Machine-learning estimates, not calculations

{"formula": "rutile SnO₂", "case": "defect pair of tin-site lanthanum and tin-site strontium", "xc": "ML-estimated HSE06", "remark": "shallow levels aren't counted", "transition level above valence band (+1/0) [eV]": 0.7}
{"formula": "ZnO", "case": "defect pair of zinc-site zirconium and zinc-site zirconium", "xc": "ML-estimated HSE06", "remark": "shallow levels aren't counted", "transition level above valence band (+3/+2) [eV]": 2.19}
{"formula": "C-type Sc₂O₃", "case": "defect pair of oxygen-site nitrogen and scandium-site phosphorus", "xc": "ML-estimated HSE06", "remark": "shallow levels aren't counted", "transition level above valence band (+5/+4) [eV]": 1.15}
{"formula": "GaAs", "case": "defect pair of arsenic-site fluorine and gallium-site tantalum", "xc": "estimated HSE06", "remark": "shallow levels aren't counted", "transition level above valence band (0/-2) [eV]": 1.34}
{"formula": "ZnTe", "sg": "F-43m", "case": "B on Zn's site next to S on Te's site", "xc": "ML-predicted HSE06", "remark": "shallow levels aren't counted", "transition level above valence band (+1/-1) [eV]": 1.91}
{"formula": "HfZrO₄", "sg": "No. 7", "case": "defect pair of hafnium-site arsenic and hafnium-site silicon, an ordered alloy", "xc": "surrogate HSE06", "remark": "shallow levels aren't counted", "transition level above valence band (+1/-1) [eV]": 3.48}
{"formula": "4H-SiC", "case": "defect pair of silicon-site tellurium and a silicon vacancy", "xc": "ML-predicted HSE06", "remark": "shallow levels aren't counted", "transition level above valence band (0/-1) [eV]": 2.07}
{"formula": "monoclinic HfO2", "sg": "P21/c", "case": "C on O's site next to interstitial Cr", "xc": "ML-predicted HSE06", "remark": "shallow levels aren't counted", "transition level above valence band (+4/+2) [eV]": 2.17}
{"formula": "α-SnO", "sg": "P4/nmm", "case": "Be on Sn's site next to Cl on O's site", "xc": "ML-estimated HSE06", "remark": "shallow levels aren't counted", "transition level above valence band (0/-1) [eV]": 0.28}
{"formula": "baddeleyite (ZrO₂)", "case": "defect pair of zirconium-site magnesium and a zirconium antisite on the oxygen site", "xc": "estimated HSE06", "remark": "shallow levels aren't counted", "transition level above valence band (+6/+4) [eV]": 0.72}
{"formula": "tetragonal SrTiO₃", "sg": "No. 140", "case": "defect pair of strontium-site sodium and oxygen-site silicon", "xc": "ML-estimated HSE06", "remark": "shallow levels aren't counted", "transition level above valence band (+1/-1) [eV]": 2.45}
{"formula": "beta-Ga₂O₃", "sg": "No. 12", "case": "defect pair of fluorine at an interstitial site and an oxygen interstitial", "xc": "ML-HSE06", "remark": "shallow levels aren't counted", "transition level above valence band (0/-1) [eV]": 1.96}
{"formula": "cubic In₂O₃", "case": "defect pair of indium-site boron and oxygen-site nitrogen", "xc": "ML-HSE06", "remark": "shallow levels aren't counted", "transition level above valence band (+5/+4) [eV]": 0.6}
{"formula": "theta-Al₂O₃", "sg": "No. 12", "case": "defect pair of aluminum-site silicon and aluminum-site zirconium", "xc": "ML-predicted HSE06", "remark": "shallow levels aren't counted", "transition level above valence band (+1/0) [eV]": 5.08}
{"formula": "h-BN", "sg": "P63/mmc", "case": "vacancy of N next to interstitial Ni", "xc": "surrogate HSE06", "remark": "shallow levels aren't counted", "transition level above valence band (+1/0) [eV]": 2.73}
{"formula": "AlN", "case": "defect pair of nitrogen-site arsenic and nickel at an interstitial site", "xc": "estimated HSE06", "remark": "shallow levels aren't counted", "transition level above valence band (+4/+3) [eV]": 0.06}
{"formula": "rutile GeO₂", "sg": "No. 136", "case": "defect pair of oxygen-site sulfur and a germanium vacancy", "xc": "ML-predicted HSE06", "remark": "shallow levels aren't counted", "transition level above valence band (-1/-2) [eV]": 2.46}
{"formula": "rhombohedral LaAlO3", "sg": "R-3c", "case": "In on La's site next to Si on Al's site", "xc": "estimated HSE06", "remark": "shallow levels aren't counted", "transition level above valence band (+2/+1) [eV]": 0.02}
{"formula": "2H-WSe₂", "sg": "No. 194", "case": "defect pair of selenium-site carbon and tungsten-site gallium", "xc": "surrogate HSE06", "remark": "shallow levels aren't counted", "transition level above valence band (0/-1) [eV]": 0.35}
{"formula": "β-Si3N4", "sg": "P63/m", "case": "P on N's site next to Ti on Si's site", "xc": "ML-estimated HSE06", "remark": "shallow levels aren't counted", "transition level above valence band (-1/-2) [eV]": 5.01}
{"formula": "2H-WS2", "sg": "P63/mmc", "case": "interstitial Cr next to interstitial Na", "xc": "ML-HSE06", "remark": "shallow levels aren't counted", "transition level above valence band (+3/+2) [eV]": 0.21}
{"formula": "hexagonal La₂O₃", "case": "defect pair of oxygen-site bromine and lanthanum-site silicon", "xc": "surrogate HSE06", "remark": "shallow levels aren't counted", "transition level above valence band (+4/+2) [eV]": 0.47}
{"formula": "alpha-quartz SiO₂", "sg": "No. 154", "case": "defect pair of silicon-site beryllium and copper at an interstitial site", "xc": "ML-HSE06", "remark": "shallow levels aren't counted", "transition level above valence band (-1/-3) [eV]": 7.73}
{"formula": "Ge", "case": "defect pair of gallium at a substitutional site and nitrogen at an interstitial site", "xc": "estimated HSE06", "remark": "shallow levels aren't counted", "transition level above valence band (0/-1) [eV]": 0.7}
{"formula": "cubic Y₂O₃", "sg": "No. 206", "case": "defect pair of oxygen-site carbon and oxygen-site silicon", "xc": "estimated HSE06", "remark": "shallow levels aren't counted", "transition level above valence band (+4/+2) [eV]": 2.3}
{"formula": "MgO", "case": "defect pair of magnesium-site aluminum and nitrogen at an interstitial site", "xc": "surrogate HSE06", "remark": "shallow levels aren't counted", "transition level above valence band (+1/0) [eV]": 2.56}
{"formula": "wurtzite BeO", "sg": "P63mc", "case": "I on O's site next to Ni on Be's site", "xc": "surrogate HSE06", "remark": "shallow levels aren't counted", "transition level above valence band (0/-1) [eV]": 6.25}
{"formula": "ZnSe", "case": "defect pair of zinc-site aluminum and zinc-site boron", "xc": "ML-estimated HSE06", "remark": "shallow levels aren't counted", "transition level above valence band (+2/0) [eV]": 2.03}
{"formula": "InGaZnO₄", "sg": "No. 10", "case": "defect pair of indium-site magnesium and indium-site tungsten, an ordered alloy", "xc": "ML-HSE06", "remark": "shallow levels aren't counted", "transition level above valence band (+2/+1) [eV]": 2.4}
{"formula": "Si2N2O", "sg": "Cmc21", "case": "Fe on Si's site next to interstitial C", "xc": "ML-predicted HSE06", "remark": "shallow levels aren't counted", "transition level above valence band (0/-1) [eV]": 3.28}
{"formula": "cubic BAs", "sg": "F-43m", "case": "interstitial Cl next to interstitial O", "xc": "estimated HSE06", "remark": "shallow levels aren't counted", "transition level above valence band (0/-1) [eV]": 1.15}
{"formula": "zinc-blende ZnS", "case": "defect pair of zinc-site lanthanum and zinc-site silicon", "xc": "ML-estimated HSE06", "remark": "shallow levels aren't counted", "transition level above valence band (+3/+1) [eV]": 1.95}